Task: estimate the ML-DFT-r2SCAN result for Tl3HSe2O8 (C2/m) (remark: without LO-TO splitting).
Answer: highest zone-center phonon 1851 cm-1

Task: estimate the ML-r2SCAN+rVV10 result for Cs2MnSe2 (Ibam) (remark: without LO-TO splitting).
Answer: highest zone-center phonon 224 cm-1

Q: What does ML-DFT-r2SCAN give for AgCu4F7 (Imm2) (remark: without LO-TO splitting)?
A: The highest zone-center phonon is 527 cm-1.

Q: What does ML-DFT-r2SCAN give for CuInGeS4 (I-4) (remark: without LO-TO splitting)?
A: The highest zone-center phonon is 377 cm-1.

Q: What does ML-DFT-r2SCAN give for Sc2SeTe2 (Immm) (remark: without LO-TO splitting)?
A: The highest zone-center phonon is 252 cm-1.

Q: What does ML-DFT-r2SCAN give for GaTaO4 (P4/nmm) (remark: without LO-TO splitting)?
A: The highest zone-center phonon is 871 cm-1.

Task: estimate the ML-r2SCAN+rVV10 result for Cu4MnS5 (I-4) (remark: without LO-TO splitting).
Answer: highest zone-center phonon 356 cm-1

Task: estimate the ML-r2SCAN+U result for CoFeF6 (P-1) (remark: without LO-TO splitting).
Answer: highest zone-center phonon 617 cm-1

Task: estimate the ML-r2SCAN+rVV10 result for Ag2CdSnTe4 (I-42m) (remark: without LO-TO splitting).
Answer: highest zone-center phonon 183 cm-1

Q: What does ML-r2SCAN+rVV10 give for Y3AlTe6 (I4_1/amd) (remark: without LO-TO splitting)?
A: The highest zone-center phonon is 326 cm-1.

Task: estimate the ML-DFT-r2SCAN result for AgZnPS4 (Pna2_1) (remark: without LO-TO splitting).
Answer: highest zone-center phonon 547 cm-1

Task: estimate the ML-r2SCAN+rVV10 result for Ba4TiP4 (P42/nmc) (remark: without LO-TO splitting).
Answer: highest zone-center phonon 396 cm-1

Task: estimate the ML-DFT-r2SCAN result for Mg2TaNbO7 (C2/m) (remark: without LO-TO splitting).
Answer: highest zone-center phonon 921 cm-1

Q: What does ML-r2SCANh give for RaSrHf2O6 (P4/mmm) (remark: without LO-TO splitting)?
A: The highest zone-center phonon is 759 cm-1.

Q: What does ML-DFT-r2SCAN give for Rh2CuSn (P4/mmm) (remark: without LO-TO splitting)?
A: The highest zone-center phonon is 226 cm-1.

Task: estimate the ML-DFT-r2SCAN result for RbMg(SO4)Br (P2_1/c) (remark: without LO-TO splitting).
Answer: highest zone-center phonon 1224 cm-1